Task: estimate the ML-r2SCAN+rVV10 with HSE06 band edges result for a MgPdF6 (01-12) [R-3]/CuScS2 (11-20) [P3m1] stack.
Answer: valence offset (film less substrate) -3.23 eV

Q: What does ML-r2SCAN+rVV10 with HSE06 band edges give for a RuSi (100) [P2_13]/CdSnP2 (100) [I-42d] stack?
A: The valence offset (film less substrate) is 0.38 eV.

Task: estimate the ML-r2SCAN+rVV10 with HSE06 band edges result for a C (100) [Fd-3m]/HoN (100) [Fm-3m] stack, coincidence cell 2 (remark: 4f levels left out).
Answer: valence offset (film less substrate) -0.98 eV

Task: estimate the ML-r2SCAN+rVV10 with HSE06 band edges result for a FeGa3 (101) [P4_2/mnm]/RbF (100) [Fm-3m] stack.
Answer: valence offset (film less substrate) 4.99 eV

Task: estimate the ML-r2SCAN+rVV10 with HSE06 band edges result for an As2O5 (100) [P2_12_12_1]/GeO2 (110) [P4_2/mnm] stack.
Answer: valence offset (film less substrate) -0.82 eV

Q: What does ML-r2SCAN+rVV10 with HSE06 band edges give for a PbZrO3 (001) [Pbam]/CaSnO3 (100) [Pm-3m] stack?
A: The valence offset (film less substrate) is 0.64 eV.

Task: estimate the ML-r2SCAN+rVV10 with HSE06 band edges result for Pm-3m SrTiO3(100) on Cmc21 Bi2SiO5(110), fit 2.
Answer: valence offset (film less substrate) -0.07 eV

Task: estimate the ML-r2SCAN+rVV10 with HSE06 band edges result for Pnma Mg2SiO4(010) on P63/mmc WS2(0001), fit 2.
Answer: valence offset (film less substrate) -2.05 eV

Q: What does ML-r2SCAN+rVV10 with HSE06 band edges give for a GeTe (100) [Fm-3m]/InAs (100) [F-43m] stack, coincidence cell 2?
A: The valence offset (film less substrate) is 0.65 eV.

Task: estimate the ML-r2SCAN+rVV10 with HSE06 band edges result for a GaSe (0001) [P-6m2]/Mg2Si (110) [Fm-3m] stack, coincidence cell 2.
Answer: valence offset (film less substrate) -1.17 eV

Task: estimate the ML-r2SCAN+rVV10 with HSE06 band edges result for a ThCu2P2 (0001) [P-3m1]/MgO (100) [Fm-3m] stack.
Answer: valence offset (film less substrate) 2.34 eV

Task: estimate the ML-r2SCAN+rVV10 with HSE06 band edges result for R-3m CdCN2(01-12) on Fd-3m Ge(110).
Answer: valence offset (film less substrate) -1.84 eV

Q: What does ML-r2SCAN+rVV10 with HSE06 band edges give for a Cs2PbCl6 (110) [Fm-3m]/RbSmO2 (0001) [R-3m] stack (remark: 4f levels left out)?
A: The valence offset (film less substrate) is -1.73 eV.

Q: What does ML-r2SCAN+rVV10 with HSE06 band edges give for a PbO (100) [Pbcm]/Ag2SO4 (001) [Fddd] stack, coincidence cell 2?
A: The valence offset (film less substrate) is 0.75 eV.

Task: estimate the ML-r2SCAN+rVV10 with HSE06 band edges result for a V2MoO8 (010) [Cmm2]/BiFeO3 (11-20) [R3c] stack.
Answer: valence offset (film less substrate) -0.21 eV

Q: What does ML-r2SCAN+rVV10 with HSE06 band edges give for an YTaO4 (010) [P2/c]/RbTmS2 (10-14) [R-3m] stack (remark: 4f levels left out)?
A: The valence offset (film less substrate) is -2.92 eV.

Q: What does ML-r2SCAN+rVV10 with HSE06 band edges give for a GaN (0001)A [P6_3mc]/ScNbO4 (010) [P2/c] stack?
A: The valence offset (film less substrate) is 1.44 eV.

Q: What does ML-r2SCAN+rVV10 with HSE06 band edges give for F-43m SiC(110) on Fm-3m MnSe(100)?
A: The valence offset (film less substrate) is -0.79 eV.

Q: What does ML-r2SCAN+rVV10 with HSE06 band edges give for a NaCl (110) [Fm-3m]/ZrOS (110) [P2_13] stack?
A: The valence offset (film less substrate) is -1.91 eV.

Q: What does ML-r2SCAN+rVV10 with HSE06 band edges give for a RuP2 (101) [Pnnm]/Ba2In2O5 (100) [Ima2] stack?
A: The valence offset (film less substrate) is 0.58 eV.

Task: estimate the ML-r2SCAN+rVV10 with HSE06 band edges result for I-42d CuGaSe2(110) on P42/mmc PtS(101).
Answer: valence offset (film less substrate) 0.16 eV

Q: What does ML-r2SCAN+rVV10 with HSE06 band edges give for a ZnS (100) [F-43m]/AcOCl (001) [P4/nmm] stack?
A: The valence offset (film less substrate) is 1.55 eV.

Task: estimate the ML-r2SCAN+rVV10 with HSE06 band edges result for Pm-3m PbTiO3(110) on F-43m ScNiBi(110), fit 2.
Answer: valence offset (film less substrate) -2.72 eV

Q: What does ML-r2SCAN+rVV10 with HSE06 band edges give for P-43n Ag3PO4(100) on P2/c MgWO4(010)?
A: The valence offset (film less substrate) is 1.27 eV.

Task: estimate the ML-r2SCAN+rVV10 with HSE06 band edges result for a CdP2 (100) [Pna2_1]/AlAs (110) [F-43m] stack.
Answer: valence offset (film less substrate) 0.02 eV

Q: What does ML-r2SCAN+rVV10 with HSE06 band edges give for a SrZn2As2 (10-11) [P-3m1]/La2O2Te (101) [I4/mmm] stack?
A: The valence offset (film less substrate) is 1.02 eV.

Task: estimate the ML-r2SCAN+rVV10 with HSE06 band edges result for an Ag2SeO4 (001) [Fddd]/ZrSe2 (0001) [P-3m1] stack.
Answer: valence offset (film less substrate) -0.74 eV

Task: estimate the ML-r2SCAN+rVV10 with HSE06 band edges result for a Ca2ZnN2 (001) [I4/mmm]/HfS2 (0001) [P-3m1] stack.
Answer: valence offset (film less substrate) 1.14 eV

Task: estimate the ML-r2SCAN+rVV10 with HSE06 band edges result for I-42d CuAlSe2(101) on P63/mmc MoSe2(0001), fit 2.
Answer: valence offset (film less substrate) -0.34 eV

Task: estimate the ML-r2SCAN+rVV10 with HSE06 band edges result for a Ba2SnO4 (001) [I4/mmm]/InGaAs2 (001) [P-4m2] [zincblende (100)] stack.
Answer: valence offset (film less substrate) -2.79 eV

Q: What does ML-r2SCAN+rVV10 with HSE06 band edges give for an Y3GaO6 (110) [Cmc2_1]/TmN (100) [Fm-3m] stack (remark: 4f levels left out)?
A: The valence offset (film less substrate) is -2.86 eV.

Q: What does ML-r2SCAN+rVV10 with HSE06 band edges give for a Sr3SiO5 (110) [P4/ncc]/BaSnF6 (01-12) [R-3] stack?
A: The valence offset (film less substrate) is 5.02 eV.